Crystal & Space group & System & Method & Remark & Result \\
\hline
LiAg$_7$Cd$_{16}$Al$_8$S$_{32}$ & I-42m, #121 & (103)-oriented surface & ML-r2SCAN & - & surface formation energy 0.59 J/m^2 \\
Ti with Pt in solid solution (600 K) & - & - & ML-r2SCAN & - & free energy of solute segregation to grain boundaries -0.42 eV \\
amorphous Al52Ta48 oxide & - & - & ML-r2SCAN with HSE06's shift & a learned potential made the glass; this method failed a lab check & predicted optical gap E$_{opt}$ from Tauc extrapolation 4.89 eV \\
TlWAsO$_6$ & Ima2, #46 & - & ML-r2SCAN & - & electron effective mass m* 1.63 m_0 \\